# Neural-network predictions for real and hypothetical materials

Within ML-HSE06, a Br_Te center in GeRhTe in Pbca (remark: further charges may be stable) is found to have a transition level above valence band (+1/0) of 0.59 eV.

A Ta_Ga center in GaO4Ta in I41md was studied in ML-HSE06 (remark: further charges may be stable), where its transition level above valence band (+1/0) equals 3.77 eV.

A Fe_Mo center in MoSe2 in P63/mmc was studied in ML-r2SCAN+rVV10 with HSE06 band edges (remark: further charges may be stable), where its transition level above valence band (+1/0) equals 0.33 eV.

Sr on Ag's site in AgZn3InS5 in P1 was studied in ML-HSE06 (remark: further charges may be stable), where its transition level above valence band (+1/0) equals 2.41 eV.

A Se_Hg center in ordered Hg0.5Mg0.5Se in I-42d was studied in ML-DD-RSH-CAM (remark: further charges may be stable), where its transition level above valence band (+1/0) equals 0.81 eV.

A Se_Ba center in Ba2OSe in Pnma was studied in ML-r2SCAN with HSE06 band edges (remark: further charges may be stable), where its transition level above valence band (+1/0) equals 0.75 eV.

A Va_O center in ErFO in R-3m was studied in ML-r2SCAN with HSE06 band edges (remark: further charges may be stable; 4f levels left out), where its transition level above valence band (+1/0) equals 4.81 eV.

A Va_O center in O3Sc2 in R-3c was studied in ML-DD-RSH-CAM (remark: further charges may be stable), where its transition level above valence band (+1/0) equals 5.09 eV.

A C_O center in GaI3O9 in P63 was studied in ML-r2SCAN with HSE06 band edges (remark: further charges may be stable), where its transition level above valence band (+1/0) equals 2.89 eV.

A Va_Y center in BrDyO4Y2 in P4/mmm was studied in ML-HSE06 (remark: further charges may be stable; 4f levels left out), where its transition level above valence band (+1/0) equals 0.94 eV.

Within ML-r2SCAN with HSE06 band edges, a Va_Si center in AuFO4SiSr in C2/c (remark: further charges may be stable) is found to have a transition level above valence band (+1/0) of 1.13 eV.

A F_O center in F2O9Rb2Sb2Se3 in Cm was studied in ML-HSE06 (remark: further charges may be stable), where its transition level above valence band (+1/0) equals 2.16 eV.

Within ML-DD-RSH-CAM, a Cl_S center in Ag4Rb2S3 in C2/m (remark: further charges may be stable) is found to have a transition level above valence band (+1/0) of 1.28 eV.

I on Te's site in TeS2 in Cm was studied in ML-DD-RSH-CAM (remark: further charges may be stable), where its transition level above valence band (+1/0) equals 1.08 eV.

Within ML-HSE06, F on S's site in CsNa2VS4 in I-42m (remark: further charges may be stable) is found to have a transition level above valence band (+1/0) of 1.24 eV.

Within ML-r2SCAN+rVV10 with HSE06 band edges, an In_Ag center in chalcopyrite AgInTe2 (remark: further charges may be stable) is found to have a transition level above valence band (+1/0) of 0.91 eV.